Estimates, from a fitted model

# ML-estimated ΔH_f [eV per atom]; ML-estimated Debye temperature Θ_D [K]
Cl18EuTa3, -1.64 146
O5OsTe, -1.07 271
H2Zn, 0.04 326
Cs2O2Zn, -1.55 180
F6HfNa2 [Fm-3m, cubic], -3.67 326
BiS0.24Se0.76I [Pnma, orthorhombic], -0.36 129
Ba2ClH3 [P-3m1, trigonal], -1.21 246
Zn2SeO5, -1.36 344
C4F2S3, -0.18 204
AlCsS2 [C2/c, monoclinic], -1.60 181
Sm0.4La0.6CoO2.982, -2.58 455
GeO, -1.41 380
Ru2VH [Fm-3m], -0.22 473
Al18HfMg4Rh4, -0.46 444
CdHg2I6, -0.45 97.3
HfAl1.41Zn1.59 [Pm-3m, cubic], -0.45 388
YbIr5, -0.28 281
Co2.8Mo10.2, 0.01 399
Ge2S2O, -0.81 244
I6W, -0.14 104
NP, -0.02 528
Br4Ru, -0.39 128
GdCo0.95Ni0.05O2.968, -2.59 453
La2Au3F15, -2.37 170
La2Yb, -0.05 132
Bi2S, -0.19 156
GeRh3, -0.36 343
Ba5Ge4O13, -2.68 316
Cl2Ge, -0.91 184
Ba2F19Sb3, -2.90 244
Cd3Fe6Nb4O22, -2.13 455
LiMn11N7Rh3, -0.46 432